Formula	Space group	Method	States at the Fermi level [per eV per atom]
La2Al7FeAu3	P4/mmm	ML-r²SCAN	0.404
Fe3Au4Ga8	Pm-3m	ML-r²SCAN	0.320
Ca5InSn4	P4/mmm	ML-r²SCAN	0.372
NdCoIn4	Cmcm	ML-r²SCAN	0.391
Ca3Rh2Zn9	Immm	ML-r²SCAN	0.432
LaZnCu3PtAu9	I-4	ML-r²SCAN	0.320
Fe4SbN	C2/c	ML-r2SCAN+rVV10	0.420
Sr2Ti3PdBi4	P-4m2	ML-r2SCAN+rVV10	0.381
ZrNiPd2	P4/mmm	ML-r²SCAN	0.179
La4In3Sn	P-3	ML-r²SCAN	0.627
MgMnCu4La2	I4_1/amd	ML-r²SCAN	0.607
Nb3Ir2AuAl3	P-62m	ML-r²SCAN	0.337
TeHf3Pd12	P4/mmm	ML-r²SCAN	0.284
Nb9W	P2_1/m	ML-r²SCAN	1.26
HfZrVIr	P4mm	ML-r²SCAN	0.74
Pd8AuGa2	Immm	ML-r²SCAN	0.395
Ni2AgBi3Ir3	Imma	ML-r²SCAN	0.542
Mn6C3GaN2	C2/m	ML-r²SCAN	0.289
SrIn2	Imma	ML-r²SCAN	0.269
LaIr2SnAs	P4/nmm	ML-r²SCAN	0.369
Ca5Pt2S	I4/mcm	ML-r²SCAN	0.405
Ba3NiSe3	Imm2	ML-r²SCAN	0.178
NiPt2Si3	Pnma	ML-r²SCAN	0.239
NaMn6N9	P2/c	ML-r²SCAN	0.215
Nb3NiP3Ge2	P-62m	ML-r²SCAN	0.333
SrLaPt4Si2	P-6m2	ML-r²SCAN	0.467
SnLaFe4P2	P-6m2	ML-r²SCAN	0.602
La2MnZnC	P4/mmm	ML-r²SCAN	0.616
CaAuZn2	Cmcm	ML-r²SCAN	0.423
Hf2NiSi	P21/m	ML-r²SCAN	0.669
FeRuPGe	C2/c	ML-r²SCAN	0.307
Ca3RhAg	Fmmm	ML-r²SCAN	0.458